Properties predicted by machine learning for materials that may not exist (not simulated directly)

Task: estimate the ML-r2SCAN+rVV10 with HSE06 band edges result for Ag2MoO4 (110) [Fd-3m] on top of As2Se3 (010) [P2_1/c].
Answer: E_v(film) - E_v(substrate) -0.5 eV

Task: estimate the ML-r2SCAN+rVV10 with HSE06 band edges result for Fm-3m BaO(100) on P-3m1 BaMg2Bi2(0001).
Answer: E_v(film) - E_v(substrate) -2.9 eV